Estimated by a model fitted to DFT

surrogate HSE06 predicts that the W_In-Cl_i pair in bixbyite In2O3 (remark: shallow levels aren't counted) has a location of ε(+3/+2) above the valence band edge of 2.38 eV. estimated HSE06 predicts that the F_i defect with B at a site normally held by Si as its nearest neighbour in 3C-SiC (remark: shallow levels aren't counted) has a thermodynamic charge transition level (0/-2) from the valence band of 2.07 eV. ML-estimated HSE06 gives Be on Al's site next to interstitial Fe in wurtzite AlN [P63mc] (remark: shallow levels aren't counted) a +3/+2 level relative to the VBM of 0.04 eV. ML-estimated HSE06 predicts that the Zn interstitial in the first coordination shell of Zr occupying one Zn site in wurtzite ZnO (remark: shallow levels aren't counted) has a thermodynamic charge transition level (+4/+2) from the valence band of 1.97 eV.